# Surrogate-model predictions for real and hypothetical materials

Task: estimate the ML-r²SCAN+rVV10 with HSE06 band edges result for Pt$_3$Sn(111) bonded to HfO$_2$(111) (baddeleyite type).
Answer: φ$_{Bn}$ 2.3 eV

Q: What does ML-r²SCAN+U give for Ba$_2$MgCr$_2$O$_6$ (space group I4/mmm) (remark: without LO-TO splitting)?
A: The highest-frequency Γ mode without LO–TO splitting is 632 cm⁻¹.

Task: estimate the ML-HSE06 result for SrCaZnSbAs (space group Cmc21).
Answer: estimated bandgap 0.8 eV

Task: estimate the ML-r2SCAN result for the ZrO$_2$–Sr$_3$Sn interface, with 4.5 interfacial O atoms per nm² (remark: a learned potential made the glass; this method failed a lab check).
Answer: metal gate effective work function 3.5 eV

Task: estimate the ML-r²SCAN on a learned potential's paths result for vacancy-mediated oxygen self-diffusion in erbium borate (ErBO$_3$) (space group R-3c) (ion charge: 1, path: the easiest).
Answer: migration barrier 0.8 eV

Q: What does ML-r2SCAN give for Mg2Mn6ZnSb6 (space group P-3m1)?
A: The ε$_s$ is 30.

Task: estimate the ML-HSE06 + spin-orbit coupling result for the interface of Si$_{0.03125}$Ge$_{0.96875}$ with Hg$_{0.1875}$Mg$_{0.8125}$S, (001) orientation, at the in-plane lattice constant of GaAs (remark: this method failed a lab check).
Answer: conduction band lineup (second layer measured from the first layer) -0.1 eV

Task: estimate the ML-r2SCAN result for the (100) surface of K2MgSnS4 (space group I-4).
Answer: VBM depth below vacuum 6.2 eV